Estimates from a network trained on simulations for possibly hypothetical materials (not first-principles results)

ML-r2SCAN+rVV10 predicts that NaLiSnCl6 (space group P312) has a hole mass (in the ab plane) of 7.9 m_e.
ML-r2SCAN meta-GGA predicts that SnCd₂NpO₂Se₂ (space group P4mm) has a hole mass (in the ab plane) of 1.10 m_e.
ML-r2SCAN+U predicts that Ba2MnPtO6 (space group P-3m1) has a hole mass (in the ab plane) of 5.9 m_e.
ML-r2SCAN+rVV10 predicts that chalcopyrite AgGaTe₂ has a hole mass (in the ab plane) of 0.50 m_e.